Surrogate-model predictions

wurtzite gallium nitride, Ca-Hf pair (Ca_Ga–Hf_Ga)
functional: ML-predicted HSE06 hybrid DFT
association energy (positive means attraction) for n-type limit, E_F = E_c: 0.57 eV

zinc-blende aluminum arsenide, Mo-N pair (Mo_Al–N_i)
functional: surrogate HSE06 hybrid DFT
association energy (positive means attraction) for neutral defects: 1.38 eV

cubic diamond (carbon), O-Na pair (O_C–Na_i)
functional: ML-estimated HSE06 hybrid DFT
association energy (positive means attraction) for neutral defects: 4.49 eV

orthorhombic hafnium oxide (HfO2) (space group Pca2_1), Al-N pair (Al_Hf–N_i)
functional: ML-predicted HSE06 hybrid DFT
association energy (positive means attraction) for (Al_Hf-N_i)^{3+} from Al_Hf^{0} + N_i^{3+}: 2.32 eV

m-zirconia, Cl-Hf pair (Cl_O–Hf_Zr)
functional: ML-estimated HSE06 hybrid DFT
association energy (positive means attraction) for n-type limit, E_F = E_c: 0.16 eV

4H-SiC (space group P63mc), Sc on Si's site next to interstitial Cu
functional: ML-estimated HSE06 hybrid DFT
association energy (positive means attraction) for (Sc_Si-Cu_i)^{0} from Sc_Si^{1-} + Cu_i^{1+}: 1.05 eV

wurtzite aluminum nitride, Ge-In pair (Ge_Al–In_Al)
functional: ML-predicted HSE06 hybrid DFT
association energy (positive means attraction) for neutral defects: 0.12 eV

rutile germanium dioxide, Ga-In pair (Ga_Ge–In_Ge)
functional: ML-estimated HSE06 hybrid DFT
association energy (positive means attraction) for (Ga_Ge-In_Ge)^{1-} from Ga_Ge^{1-} + In_Ge^{0}: 0.19 eV

monoclinic IGZO (InGaZnO4) (space group P2/m), Be-F pair (Be_Zn–F_O), an ordered alloy
functional: estimated HSE06 hybrid DFT
association energy (positive means attraction) for (Be_Zn-F_O)^{1+} from Be_Zn^{0} + F_O^{1+}: 0.3 eV

low quartz (silica), B-vacancy pair (B_Si–V_Si)
functional: surrogate HSE06 hybrid DFT
association energy (positive means attraction) for n-type limit, E_F = E_c: -2.08 eV

ZB gallium arsenide, K-O pair (K_Ga–O_As)
functional: ML-predicted HSE06 hybrid DFT
association energy (positive means attraction) for n-type limit, E_F = E_c: 1.49 eV

rutile tin dioxide, Li-Si pair (Li_Sn–Si_O)
functional: ML-HSE06 hybrid DFT
association energy (positive means attraction) for (Li_Sn-Si_O)^{2+} from Li_Sn^{2-} + Si_O^{4+}: 6.72 eV

Cu2O (space group Pn-3m), Ge on Cu's site next to Lu on Cu's site
functional: ML-estimated HSE06 hybrid DFT
association energy (positive means attraction) for (Ge_Cu-Lu_Cu)^{1+} from Ge_Cu^{0} + Lu_Cu^{1+}: 0.76 eV

diamond cubic silicon (space group Fd-3m), Ge-Pd pair (Ge_Si–Pd_Si)
functional: ML-HSE06 hybrid DFT
association energy (positive means attraction) for (Ge_Si-Pd_Si)^{2+} from Ge_Si^{0} + Pd_Si^{2+}: 0.04 eV

sapphire (alumina), Ga-In pair (Ga_Al–In_Al)
functional: ML-estimated HSE06 hybrid DFT
association energy (positive means attraction) for (Ga_Al-In_Al)^{2-} from Ga_Al^{2-} + In_Al^{0}: 0.28 eV

cubic yttrium oxide, Zn-vacancy pair (Zn_Y–V_Y)
functional: estimated HSE06 hybrid DFT
association energy (positive means attraction) for (Zn_Y-V_Y)^{3-} from Zn_Y^{1-} + V_Y^{2-}: 0.3 eV

2H-molybdenum disulfide (space group P6_3/mmc), Nb-Ti pair (Nb_Mo–Ti_Mo)
functional: ML-predicted HSE06 hybrid DFT
association energy (positive means attraction) for (Nb_Mo-Ti_Mo)^{3-} from Nb_Mo^{1-} + Ti_Mo^{2-}: -1.02 eV

α-germanium, Zn-Zn pair (Zn_Ge–Zn_Ge)
functional: ML-HSE06 hybrid DFT
association energy (positive means attraction) for (Zn_Ge-Zn_Ge)^{1-} from Zn_Ge^{2-} + Zn_Ge^{2-} + 3 h⁺: -0.11 eV

cubic calcium fluoride (CaF2) (space group Fm-3m), Ge-Na pair (Ge_Ca–Na_Ca)
functional: ML-HSE06 hybrid DFT
association energy (positive means attraction) for (Ge_Ca-Na_Ca)^{1+} from Ge_Ca^{2+} + Na_Ca^{1-}: 1 eV

sphalerite (zinc sulfide), C-vacancy pair (C_S–V_S)
functional: estimated HSE06 hybrid DFT
association energy (positive means attraction) for p-type limit, E_F = E_v: -0.24 eV

bixbyite indium oxide, Mo-W pair (Mo_In–W_In)
functional: ML-predicted HSE06 hybrid DFT
association energy (positive means attraction) for (Mo_In-W_In)^{3+} from Mo_In^{1+} + W_In^{3+} + e⁻: -0.29 eV

β-Ga2O3 (space group C2/m), Ti on Ga's site next to interstitial Na
functional: ML-estimated HSE06 hybrid DFT
association energy (positive means attraction) for Fermi level at the host's own trapped hole's level: -0.35 eV

HfZrO4 (space group Pc), Al on Hf's site next to a vacancy of Zr, an ordered alloy
functional: ML-predicted HSE06 hybrid DFT
association energy (positive means attraction) for (Al_Hf-V_Zr)^{5-} from Al_Hf^{1-} + V_Zr^{4-}: -0.04 eV

ZrSiO4 (space group I41/amd), In on Si's site next to Y on Zr's site
functional: ML-predicted HSE06 hybrid DFT
association energy (positive means attraction) for (In_Si-Y_Zr)^{1-} from In_Si^{0} + Y_Zr^{1-}: 0.08 eV